According to ML-r2SCAN, Hf5GaFe4 (space group P-3m1) has a θD of 302 K.